{"compound": "Ag3F7Ir", "space_group": "Cm, monoclinic", "method": "ML-r2SCAN+SOC", "conduction band spin-splitting energy [meV]": 3.0}
{"compound": "Ba3SnTeS4", "space_group": "Imm2", "method": "ML-r2SCAN+SOC", "conduction band spin-splitting energy [meV]": 0.2}
{"compound": "Ag9NbTa2Te12", "space_group": "Cmc21, orthorhombic", "method": "ML-r2SCAN+SOC", "conduction band spin-splitting energy [meV]": 2.5}
{"compound": "AsCa2MgP", "space_group": "Cmc21, orthorhombic", "method": "ML-r2SCAN+SOC", "conduction band spin-splitting energy [meV]": 0.0}
{"compound": "Ce3SiO8", "space_group": "I-42m", "method": "ML-r2SCAN+SOC", "conduction band spin-splitting energy [meV]": 3.3}
{"compound": "YTaO4 (yttrium orthotantalate)", "space_group": "P4/mnc, tetragonal", "method": "ML-r2SCAN+SOC", "conduction band spin-splitting energy [meV]": 0.0}
{"compound": "BCl4KO12S4", "space_group": "Pca21, orthorhombic", "method": "ML-r2SCAN+SOC", "conduction band spin-splitting energy [meV]": 0.1}
{"compound": "LaO12P3Y2", "space_group": "C2221, orthorhombic", "method": "ML-r2SCAN+SOC", "conduction band spin-splitting energy [meV]": 1.8}